Surrogate-model predictions

Compound & Functional & Remark & Work of separation [J/m2] \\
\hline
I4̄2m copper cadmium germanium selenide (001) deposited on R3̄m copper gallium oxide (011̄2) & ML-r2SCAN+rVV10 & - & 0.59 \\
C2/m Nb6C5(021) on Cmm2 V2MoO8(010) & ML-r2SCAN+rVV10 & this method failed a lab check: work of separation & 2.56 \\
Fm3̄m silver(110) deposited on Fm3̄m germanium telluride (111) & ML-r2SCAN+rVV10 & this method failed a lab check: work of separation & 1.06 \\
Pm3̄m CoGa(111) deposited on R3̄m KPrTe₂(0001) & ML-r2SCAN+rVV10 & this method failed a lab check: work of separation & 0.58 \\
Fd3̄m ZrW₂(111) deposited on R3̄c gallium fluoride (011̄2) & ML-r2SCAN+rVV10 & this method failed a lab check: work of separation & 2.42 \\
I4/mmm indium(101) deposited on I4/mcm thallium indium diselenide (110) & ML-r2SCAN+rVV10 & this method failed a lab check: work of separation & 0.65 \\
P63mc BeO(0001)A on F-43m CdTe(111)B & ML-r2SCAN+rVV10 & - & 0.66 \\
P6₃/mmc titanium(101̄0) deposited on P3₁21 tellurium(101̄0) & ML-r2SCAN+rVV10 & this method failed a lab check: work of separation & 3.06 \\
P4/nmm Ta2Se(001) on Fm-3m Au(100) & ML-r2SCAN+rVV10 & - & 0.9 \\
Amm2 barium titanate (010) deposited on F4̄3m beryllium sulfide (110) & ML-r2SCAN+rVV10 & - & 1.25 \\
C2/m Nb₆C₅(111̄) deposited on P6₃/mmc AuSn(101̄0) & ML-r2SCAN+rVV10 & - & 2.44 \\
Pm3̄m rubidium auride (110) deposited on P6₃/mmc tungsten diselenide (0001) & ML-r2SCAN+rVV10 & - & 0.37 \\
Fm3̄m copper(111) deposited on P6/mmm NdGa₂(101̄2) & ML-r2SCAN+rVV10 & - & 2.4 \\
Pm3̄m NdCd(110) deposited on F4̄3m aluminum arsenide (110) & ML-r2SCAN+rVV10 & this method failed a lab check: work of separation & 1.81 \\
P6̄2m Pt₂Ge(112̄1) deposited on Fm3̄m gold(111) & ML-r2SCAN+rVV10 & - & 2.34 \\
Pm3̄m Ti₃AlC(111) deposited on Fm3̄m palladium(100) & ML-r2SCAN+rVV10 & - & 5.3 \\
Pm3̄m YbHg(110) deposited on Fd3̄m LaNi₂(111) & ML-r2SCAN+rVV10 & - & 1.91 \\
P6̄m2 molybdenum monocarbide (101̄0) deposited on Fd3̄m silicon(100) & ML-r2SCAN+rVV10 & this method failed a lab check: work of separation & 3.13 \\
Pnnm Ti2Se(100) on F-43m InP(110) & ML-r2SCAN+rVV10 & this method failed a lab check: work of separation & 2.13 \\
P6₃/mmc manganese antimonide (101̄0) deposited on Cmcm silver copper sulfide (010) & ML-r2SCAN+rVV10 & this method failed a lab check: work of separation & 1.01 \\
Cmcm Fe₃Al₂Si₄(010) deposited on Fd3̄m germanium(110) & ML-r2SCAN+rVV10 & this method failed a lab check: work of separation & 2.58 \\
P4/mmm PdHg(110) deposited on Immm CsS(101) & ML-r2SCAN+rVV10 & this method failed a lab check: work of separation & 0.45 \\
Im-3m Fe(110) on Fd-3m NdPt2(110) & ML-r2SCAN+rVV10 & - & 3.33 \\
Cmc2₁ molybdenum diphosphide (111) deposited on I4₁md tantalum phosphide (001) & ML-r2SCAN+rVV10 & - & 4.39 \\